The (001) surface of TaCuSi2 [P4/nmm] was studied in ML-r2SCAN, where its surface formation energy equals 2.13 J/m².

Within ML-r2SCAN, a (001) slab of Nb₅WZnN₅ [No. 12] is found to have a surface formation energy of 1.41 J/m².

A (112̄1) slab of Nd₃HfW₅ [No. 193] was studied in ML-r2SCAN, where its surface formation energy equals 1.63 J/m².

Within ML-r2SCAN, a (0001) slab of La₂₄In₇Si₂Ge₁₀ [No. 174] is found to have a surface formation energy of 0.89 J/m².

A (0001) slab of NbPt₅ [No. 164] was studied in ML-r2SCAN, where its surface formation energy equals 1.37 J/m².

Within ML-r2SCAN, a (213̄0) slab of Ti₃Au₄ [No. 148] is found to have a surface formation energy of 1.53 J/m².

A (121) slab of CoNbO₄ [No. 13] was studied in ML-r2SCAN, where its surface formation energy equals 1.21 J/m².

A (001) slab of Ba₂Sr₄Ga₃Sb₃O₁₈ [No. 2] was studied in ML-r2SCAN+rVV10, where its surface formation energy equals 1.28 J/m².